# Estimates from a network trained on simulations (not first-principles results)

With ML-r²SCAN, we obtain for hexagonal Sc6AgPb [No. 187] a plasma frequency ωp of 1.9 eV.

With ML-r²SCAN, we obtain for trigonal Ag3ZnAl3 [No. 156] a plasma frequency ωp of 6.5 eV.

Calculations on β-Al1.25Ga0.75O3/β-Al0.5In0.5GaO3 on β-Al0.5In0.25Ga1.25O3(−201) with an ML model of a dielectric-dependent hybrid with spin–orbit coupling (remark: this method failed a lab check) yield an Ev(β-Al1.25Ga0.75O3) - Ev(β-Al0.5In0.5GaO3) of -0.6 eV.

With ML-r²SCAN, we obtain for the tetragonal MgCaSe2 (101) surface [No. 141] (from the bulk band edges) a VBM depth below vacuum of 5.2 eV.

Calculations on v_N in hexagonal CPN3 [No. 194] with ML-HSE06 (remark: further charges may be stable) yield a trap level Et − Ev (0/-1) of 2.4 eV.

Calculations on the cubic CsPbCl3(100)/hexagonal InN(11-20) interface with ML-r2SCAN+rVV10 with HSE06 band edges yield an Ev(CsPbCl3) - Ev(InN) of 0.9 eV.

Calculations on monoclinic Ge(SO4)2 (germanium(IV) sulfate) [No. 12] with ML-HSE06 yield a predicted band gap of 5.6 eV.

With ML-r2SCAN with HSE06 band edges, we obtain for Ta_Mo in monoclinic Sc2Mo4O15 [No. 14] (at the allowed chemical potentials that minimize its formation energy) (remark: further charges may be stable) a formation energy (EF = Eg/2) of 2.2 eV.

Calculations on Sr vacancy in SrSnO3 [I4/mcm] (in the growth that favours it most) with ML-r2SCAN with HSE06 band edges (remark: further charges may be stable) yield a formation energy (EF = Eg/2) of 2.9 eV.

Calculations on monolayer α-In2Se3 (tetrahedral In down) on TiC(100) with ML-r2SCAN+rVV10 with HSE06 band edges (remark: this method failed a lab check) yield a Schottky barrier to the conduction band of 0.6 eV.

With ML-r²SCAN, we obtain for amorphous iron-boron-phosphorus (65 at.% Fe, 11 at.% B and 24 at.% P) (remark: a learned potential made the glass) an energy of formation from the elements of -0.1 eV per atom.

Calculations on the PbSn0.5Ti0.5O3/CaGeO3 interface, pseudomorphic on PbSn0.75Ti0.25O3(001) with an ML model of a dielectric-dependent hybrid with spin–orbit coupling (remark: this method failed a lab check) yield an Ec(CaGeO3) - Ec(PbSn0.5Ti0.5O3) of -1.0 eV.

With ML-r²SCAN, we obtain for tetragonal HfIrPtNi [No. 119] a modulus of elasticity in shear of 107 GPa.

Calculations on tetragonal SiSeBr2 [No. 96] with ML-DD-r2SCANH with spin-orbit coupling yield a predicted band gap of 5.4 eV.

Calculations on tetragonal TbOCl (terbium oxychloride) [No. 129] (at 300 kelvin) with ML-r²SCAN yield a kL (no isotope scattering) of 5 W m-1 K-1.

Calculations on glassy Sn17.4Al13.6Zn6.8O62.1 with ML-r2SCAN+rVV10 (remark: a learned potential made the glass) yield a modulus of elasticity of 136 GPa.

Calculations on orthorhombic Ti2Zn5Ni [No. 55] with ML-r²SCAN yield an enthalpy of formation of -0.2 eV per atom.

With ML-r2SCAN with HSE06's shift, we obtain for glassy Al29Si7.6Sn1.5O61.8 (remark: a learned potential made the glass; this method failed a lab check) a predicted optical band gap Eg from the Tauc plot of 4.9 eV.

Calculations on the a-Nd0.6Hf0.4O1.7/GaN insulator-semiconductor interface with ML-r2SCAN with hybrid band edges (remark: a learned potential made the glass; this method failed a lab check; 4f levels left out) yield an electron tunneling barrier of 1.7 eV.

Calculations on orthorhombic SrLu2ZrSeS5 [No. 45] with ML-DD-r2SCANH with spin-orbit coupling yield a predicted band gap of 2.5 eV.

Calculations on a hexagonal Ta2GaC(0001) contact on monoclinic ZnV2O6(10-1) with ML-r2SCAN+rVV10 with HSE06 band edges (remark: this method failed a lab check) yield a Schottky barrier to the conduction band of 0.5 eV.

With ML-r2SCAN with HSE06's shift, we obtain for amorphous B55Mg27Si18 oxide (remark: a learned potential made the glass; this method failed a lab check) a predicted optical band gap Eg from the Tauc plot of 7.0 eV.

With ML-r2SCAN with HSE06 band edges, we obtain for v_S in tetragonal SrAg2TiS4 [No. 121] (remark: further charges may be stable) a trap level Et − Ev (0/-1) of 1.3 eV.

Calculations on tetragonal Sr2Pt3AgAl4 [No. 115] with ML-r²SCAN yield a predicted band gap of 0.0 eV.